Estimated by a model fitted to DFT

- rhombohedral Ti8C5(01-15)/hexagonal AlB2(0001) junction: estimated r²SCAN+rVV10 work of separation 4 J/m²
- tetragonal WB(001)/tetragonal CoGa3(001) junction: estimated r²SCAN+rVV10 work of separation 3.5 J/m²
- hexagonal Ru(10-11)/cubic V3Si(110) junction: estimated r²SCAN+rVV10 work of separation 5.6 J/m²
- Zr(0001) on TiO2(100) (rutile structure): estimated r²SCAN+rVV10 (remark: this method failed a lab check: a work of adhesion's change between two substrates) work of separation 2.8 J/m²
- hexagonal TaSi2(10-10)/cubic Rh(111) junction: estimated r²SCAN+rVV10 work of separation 4.8 J/m²
- rhombohedral Sr2NI(10-14)/cubic Li3Sb(111) junction: estimated r²SCAN+rVV10 work of separation 0.8 J/m²
- I4/mcm Mo5Si3(100) on Fm-3m BaS(100): estimated r²SCAN+rVV10 (remark: this method failed a lab check: work of separation) work of separation 1.5 J/m²
- hexagonal NbN(10-10)/hexagonal Nb2GaC(10-10) junction: estimated r²SCAN+rVV10 work of separation 1.9 J/m²
- monoclinic BiSe2(10-1)/tetragonal Ba2PbO4(110) junction: estimated r²SCAN+rVV10 work of separation 0.8 J/m²
- rhombohedral KHoS2(0001)/rhombohedral La2GeI2(0001) junction: estimated r²SCAN+rVV10 work of separation 0.2 J/m²
- cubic HfN(100)/SiC(110) [F-43m] junction: estimated r²SCAN+rVV10 (remark: this method failed a lab check: work of separation) work of separation 2.8 J/m²
- hexagonal WN(10-10)/cubic NdZn(100) junction: estimated r²SCAN+rVV10 work of separation 2.8 J/m²
- cubic ZnSe(110)/tetragonal PrOBr(001) junction: estimated r²SCAN+rVV10 work of separation 0.2 J/m²
- hexagonal SrAgP(10-10)/orthorhombic Ba3P4(110) junction: estimated r²SCAN+rVV10 work of separation 0.8 J/m²
- hexagonal NbSe2(0001)/cubic GeTe(100) junction: estimated r²SCAN+rVV10 (remark: this method failed a lab check: work of separation) work of separation 0.4 J/m²
- cubic Co(100)/cubic Cu(111) junction: estimated r²SCAN+rVV10 work of separation 3.6 J/m²
- orthorhombic TaVO5(100)/cubic CaS(100) junction: estimated r²SCAN+rVV10 work of separation 0.3 J/m²
- cubic CdSe(110)/orthorhombic LaCrO3(001) junction: estimated r²SCAN+rVV10 work of separation 0.9 J/m²
- cubic Ta(111)/trigonal Pr2O2Se(0001) junction: estimated r²SCAN+rVV10 (remark: this method failed a lab check: work of separation) work of separation 2.2 J/m²
- orthorhombic Zr3AlN(021)/orthorhombic BaAg2(011) junction: estimated r²SCAN+rVV10 work of separation 1.8 J/m²
- tetragonal MoSi2(101)/cubic Ta(111) junction: estimated r²SCAN+rVV10 work of separation 5.1 J/m²
- cubic NiAl(110)/cubic HgF2(110) junction: estimated r²SCAN+rVV10 (remark: this method failed a lab check: work of separation) work of separation 2.9 J/m²
- Zn(0001)–Zr-terminated 211 MAX-structured Zr2SnC(0001) interface: estimated r²SCAN+rVV10 (remark: this method has passed no lab check, and failed one on pairs that react) work of separation 3 J/m²
- Pm-3m KMnF3(111) on Pnma LaInO3(110): estimated r²SCAN+rVV10 work of separation 1.9 J/m²